{"compound": "Bi5Lu2Gd3Te10O45", "space_group": "#2", "method": "ML-DFT-r2SCAN", "mh* along c [m0]": 4.2}
{"compound": "C12H6N2O4Pb", "space_group": "#31", "method": "ML-r²SCAN+rVV10", "mh* along c [m0]": 2.77}
{"compound": "Pa3CsO2N4", "space_group": "#164", "method": "ML-DFT-r2SCAN", "mh* along c [m0]": 5.5}
{"compound": "K4Hf2Te6Pd3O30", "space_group": "#2", "method": "ML-DFT-r2SCAN", "mh* along c [m0]": 6.7}
{"compound": "Rh2MgO4", "space_group": "#62", "method": "ML-DFT-r2SCAN", "mh* along c [m0]": 5.6}
{"compound": "PbB2Se4", "space_group": "I422", "method": "ML-DFT-r2SCAN", "mh* along c [m0]": 0.65}
{"compound": "InTlF4", "space_group": "#62", "method": "ML-DFT-r2SCAN", "mh* along c [m0]": 5.3}
{"compound": "K2NbBiPd3O7", "space_group": "Immm", "method": "ML-DFT-r2SCAN", "mh* along c [m0]": 1.98}
{"compound": "MoSi2O7", "space_group": "#4", "method": "ML-DFT-r2SCAN", "mh* along c [m0]": 5.6}
{"compound": "SrAgP", "space_group": "P63/mmc", "method": "ML-r²SCAN+rVV10", "mh* along c [m0]": 1.12}
{"compound": "V2TaPaO8F4", "space_group": "#4", "method": "ML-DFT-r2SCAN", "mh* along c [m0]": 3.6}
{"compound": "FrEuBr3", "space_group": "Cmcm", "method": "ML-r²SCAN+rVV10", "mh* along c [m0]": 29.2}